Machine-learning estimates, not calculations

{"compound": "tetragonal Mn3Ga(001) on a pyrochlore La2Sn2O7(100) substrate", "method": "ML-predicted r2SCAN+rVV10", "remark": "this method failed a lab check: work of separation", "work of separation [J/m²]": 2.1}
{"compound": "Pt3Sn(111) deposited on Ni2Si(101)", "method": "ML-predicted r2SCAN+rVV10", "remark": "this method has passed no lab check, and failed one on pairs that react", "work of separation [J/m²]": 3.4}
{"compound": "tetragonal CuAl2(110) on a hexagonal Co(0001) substrate", "method": "ML-predicted r2SCAN+rVV10", "work of separation [J/m²]": 3.7}
{"compound": "cubic K2PdCl6(111) on an orthorhombic BaPdS2(010) substrate", "method": "ML-predicted r2SCAN+rVV10", "work of separation [J/m²]": 0.7}
{"compound": "orthorhombic Sr3GeO(010) on an orthorhombic Ag2BaSnS4(001) substrate", "method": "ML-predicted r2SCAN+rVV10", "work of separation [J/m²]": 1.1}
{"compound": "cubic LaSn3(110) on a cubic Laves phase ZrW2(110) substrate", "method": "ML-predicted r2SCAN+rVV10", "work of separation [J/m²]": 3.3}
{"compound": "CsCl-type SmRh(111) on a bcc Na(111) substrate", "method": "ML-predicted r2SCAN+rVV10", "work of separation [J/m²]": 1.4}
{"compound": "orthorhombic CrB(111) on a rhombohedral CuAlO2(01-12) substrate", "method": "ML-predicted r2SCAN+rVV10", "remark": "this method failed a lab check: work of separation", "work of separation [J/m²]": 1.5}